Machine-learning estimates for known or invented materials (not calculations).

SrSnO3/PbHfO3 on SrTiO3(001) was studied in an ML model of a dielectric-dependent hybrid + spin-orbit coupling (remark: this method failed a lab check), where its electron barrier from the first layer into the second equals -0.01 eV.
Ba0.5Sr0.5TiO3/AgTa0.25Nb0.75O3 on SrTiO3(001) was studied in an ML model of a dielectric-dependent hybrid + spin-orbit coupling (remark: this method failed a lab check), where its electron barrier from the first layer into the second equals -0.46 eV.
the PbHf0.75Ti0.25O3/KTaO3 interface, (001) orientation, at the in-plane lattice constant of PbZr0.25Sn0.75O3 was studied in an ML model of a dielectric-dependent hybrid + spin-orbit coupling (remark: this method failed a lab check), where its electron barrier from the first layer into the second equals -0.54 eV.
Within an ML model of a dielectric-dependent hybrid + spin-orbit coupling, β-AlIn0.25Ga0.75O3/β-Al1.25In0.25Ga0.5O3 on β-Al0.5In0.5GaO3(001) (remark: this method failed a lab check) is found to have an electron barrier from the first layer into the second of 0.10 eV.
the LaAl0.25Ga0.75O3/BiScO3 interface, (001) orientation, at the in-plane lattice constant of Sr0.5Pb0.5Ti0.75Ge0.25O3 was studied in an ML model of a dielectric-dependent hybrid + spin-orbit coupling (remark: this method failed a lab check), where its electron barrier from the first layer into the second equals -1.19 eV.
Within an ML model of a dielectric-dependent hybrid + spin-orbit coupling, the β-(In0.25Ga0.75)2O3/β-Al0.75In0.5Ga0.75O3 interface, (010) orientation, at the in-plane lattice constant of β-Ga2O3 (remark: this method failed a lab check) is found to have an electron barrier from the first layer into the second of 0.47 eV.
Within an ML model of a dielectric-dependent hybrid + spin-orbit coupling, the SrZrO3/CaHfO3 interface, (001) orientation, at the in-plane lattice constant of LaAl0.5Lu0.5O3 (remark: this method failed a lab check) is found to have an electron barrier from the first layer into the second of 0.86 eV.
β-Al0.25In0.5Ga1.25O3/β-In0.25Ga1.75O3 on β-AlIn0.5Ga0.5O3(001) was studied in an ML model of a dielectric-dependent hybrid + spin-orbit coupling (remark: this method failed a lab check), where its electron barrier from the first layer into the second equals 0.00 eV.